These calculated values have been blurred a little, so none is exact.

In approximate DFT (r2SCAN), the E_seg (relative to bulk Si0.5Ge0.5) associated with a substitutional Pb impurity (Ge or Si site) at the Si0.5Ge0.5-on-Si(111) interface (1.95×10¹⁴ atoms/cm²) (remark: the alloy is an ordered stand-in) is about -0.11 eV.
Modelling a substitutional Zn impurity (Ge or Si site) at the Si0.5Ge0.5-on-Si(111) interface (1.95×10¹⁴ atoms/cm²) (remark: the alloy is an ordered stand-in) with approximate hybrid DFT (HSE06), one finds that the energy difference ΔE for Si-site substitution in bulk-like Si, measured from the main interface site is about 0.54 eV.
Question: For I4/mmm Sr2TiO4(001) on Fm-3m BaO(100), what is the conduction band offset ΔEc (positive if lower in BaO) in approximate r²SCAN+rVV10 with HSE06 band edges? Answer: about -0.6 eV.
The approximate r²SCAN+rVV10 functional places the work per unit area to separate the interface into two free surfaces for tetragonal Fe2B(001)/tetragonal NbAs(001) at about 5.48 J m⁻².
As for B migration by the interstitial mechanism in HfO2 (Pca21, polar orthorhombic, charge -1), the upper limit of the migration energy within the (0 1 0) plane with approximate DFT (r2SCAN) comes out at about 1.9 eV.
Applied to a complex of Be replacing B and Al replacing B in h-boron nitride (P6_3/mmc, hexagonal), approximate hybrid DFT (HSE06) gives the ε(1+/0) − Ev as 0.0 eV.
Method: approximate hybrid DFT (HSE06); property: association energy (energy cost of separating the pair) for neutral defects; structure: Al on In's site next to C on O's site in bixbyite In2O3 (Ia-3); value: about 1.14 eV.
Q: What is the approximate HSE06 + SOC energy of segregation from the bulk for the phosphorus impurity occupying silicon site 2 in plane 4, surrounded by 4 Si, at an amorphous Co0.50Si0.50 contact on silicon (sample 1)? A: about -0.32 eV.
